RuOs₃Ir₁₂Ti₃O₂₉ (R3c) / ML-r2SCAN+U (remark: without LO-TO splitting) / highest phonon wavenumber at q = 0 (without LO–TO splitting) 721 1/cm
amorphous niobium oxynitride (N/(N+O) = 0.41) / ML-r²SCAN (remark: a learned potential made the glass) / total dielectric constant (electronic + ionic) 31.8
P-3m1 SnSe2(0001) on F-43m CdS(110) / ML-r2SCAN+rVV10 with HSE06 band edges / VBM of the film relative to the substrate 0.02 eV
Cs2KHg2Cl7 (I4/mmm) / ML-r2SCAN+rVV10 / valence-band hole effective mass 0.99 m₀